Learned estimates of DFT results.

Q: What does ML-r2SCAN+rVV10 with HSE06 band edges give for Sb(0001) on ZrO2(210) (polar orthorhombic hafnia structure)?
A: The electron barrier is 2.5 eV.

Task: estimate the ML-r2SCAN+rVV10 with HSE06 band edges result for the In (001)/1L α-In₂Se₃ (tetrahedral In down) contact (remark: this method failed a lab check).
Answer: electron barrier 0.2 eV

Task: estimate the ML model of a dielectric-dependent hybrid+SOC result for the interface of SrSn₀.₇₅Ti₀.₂₅O₃ with NaNb₀.₇₅Sb₀.₂₅O₃, strained to Sr₀.₅Pb₀.₅TiO₃ (001) (remark: this method failed a lab check).
Answer: hole barrier from the first layer into the second -0.2 eV

Task: estimate the ML-DFT (r2SCAN) result for the (10-10) surface of trigonal PdCs₂O₂ (P-3m1, No. 164).
Answer: surface energy 0.2 J/m2

Q: What does ML-HSE06+SOC give for In0.3125Al0.0625Ga0.625P/In0.125Ga0.875As0.5625P0.4375 on AlSb(110) (remark: this method failed a lab check)?
A: The hole barrier from the first layer into the second is -0.2 eV.

Q: What does ML-r2SCAN with HSE06 band edges give for an Y₃Si₅ contact to 4H-SiC (000-1) (remark: this method failed a lab check)?
A: The electron barrier is 2.1 eV.

Task: estimate the ML-r2SCAN with HSE06 band edges result for a Zr_Sc center in rhombohedral TiSc₂CaO₆ (R3, No. 146) (remark: further charges may be stable).
Answer: transition level above valence band (+1/0) 4.1 eV

Q: What does ML-DFT (r2SCAN) give for orthorhombic Ru₄Ag₆LaCa₂ (Fmmm, No. 69)?
A: The predicted band gap is 0.0 eV.

Task: estimate the ML-DFT (r2SCAN) result for tetragonal Ru₂YLaSi₂ (P4mm, No. 99).
Answer: energy of formation -0.8 eV/atom

Task: estimate the ML-r2SCAN+rVV10 result for tetragonal ZnNa₂I₄ (I-42m, No. 121) (remark: without LO-TO splitting).
Answer: top optical phonon 191 cm-1

Q: What does ML-r2SCAN+rVV10 with HSE06 band edges give for the V₃B₄ (001)/Sr₃Sb₂O₈ (0001) [R-3m] contact (remark: this method failed a lab check)?
A: The electron barrier is -0.2 eV.

Q: What does ML-r2SCAN+rVV10 give for a dilute Zn solute in Se (R-3m)?
A: The heat of solution from its element is -0.6 eV.

Task: estimate the ML-DFT (r2SCAN) result for non-crystalline Ga₀.₆₉Ca₀.₁₉Al₀.₁₂OxNy (N/(N+O) = 0.23) (remark: a learned potential made the glass).
Answer: static dielectric constant 12

Task: estimate the ML-hybrid DFT (HSE06) result for a Fe_As center in monoclinic Cr₂Na₂AsS₆ (C2/m, No. 12) (remark: further charges may be stable).
Answer: transition level above valence band (0/-1) 0.6 eV

Q: What does ML-r2SCAN+rVV10 with HSE06 band edges give for the Cu (110)/Bi₂MgO₆ (100) contact (remark: this method failed a lab check)?
A: The electron barrier is -0.9 eV.

Task: estimate the ML-DFT (r2SCAN) result for the (20-1) surface of monoclinic HfAu₂Te₂Se (C2/m, No. 12).
Answer: ionization energy 5.0 eV

Q: What does ML-DFT (r2SCAN) give for the (210) surface of orthorhombic W₃C₂ (Pnma, No. 62)?
A: The surface energy is 2.9 J/m2.

Task: estimate the ML-r2SCAN+rVV10 with HSE06 band edges result for Fm-3m Ar(100) on P63/mmc MoSe2(0001).
Answer: valence offset (film less substrate) -5.7 eV

Q: What does ML-r2SCAN+rVV10 give for an Au₂O₃ (110)/ZnTe (100) stack (remark: this method failed a lab check)?
A: The work of separation is 2.3 J/m².

Q: What does ML-DFT (r2SCAN) give for SrLiMg7MnN6 (P-43m)?
A: The shear modulus is 61 GPa.

Q: What does ML-hybrid DFT (HSE06) give for monoclinic GaAl₄P₅ (P2₁, No. 4)?
A: The predicted band gap is 2.5 eV.

Q: What does ML-r2SCAN+rVV10 give for the (102) surface of BeCdZn2Se4 (I-42m)?
A: The ionization energy is 6.1 eV.

Task: estimate the ML-r2SCAN+rVV10 with HSE06 band edges result for a Sc_Ba center in tetragonal Ba₂OTe (P4/nmm, No. 129) (defect formation energy minimized over growth conditions) (remark: further charges may be stable).
Answer: formation energy with Fermi level in mid gap -0.2 eV

Q: What does ML-DFT (r2SCAN) give for Ca and Zn on each other's sites in triclinic ZnCaGe₃O₈ (P-1, No. 2) (charge: 0)?
A: The energy to exchange two nearby atoms is 1.5 eV.

Q: What does ML-r2SCAN+rVV10 give for tetragonal AlZnBiSe₄ (P4/nnc, No. 126)?
A: The energy of formation is -0.7 eV/atom.

Task: estimate the ML-r2SCAN+rVV10 with HSE06 band edges result for the Zn (10-10)/1L Sb₂Te₃ contact (remark: this method failed a lab check).
Answer: electron barrier -0.1 eV

Task: estimate the ML-DFT (r2SCAN) result for the (30-1) surface of monoclinic strontium metaborate (C2, No. 5).
Answer: ionization energy 6.1 eV

Q: What does ML-r2SCAN+U give for tetragonal barium sulfite (P4/mmm, No. 123)?
A: The energy of formation is -2.3 eV/atom.

Task: estimate the ML-DD-RSH-CAM result for a Vac_S center in monoclinic Ba₆SeS₅ (C2/m, No. 12) (remark: further charges may be stable).
Answer: transition level above valence band (+1/0) 3.5 eV

Task: estimate the ML-DFT (r2SCAN) result for a neutral Vac_In center in tetragonal lithium thioindate (I-42d, No. 122) (in the indium-rich limit).
Answer: defect formation energy 5.2 eV

Task: estimate the ML-hybrid DFT (HSE06) result for trigonal PtSi₂O₆ (P-3, No. 147).
Answer: electronic permittivity 3.7

Q: What does ML-DFT (r2SCAN) give for orthorhombic CdCu₂SiSe₂S₂ (Fmm2, No. 42)?
A: The static permittivity is 10.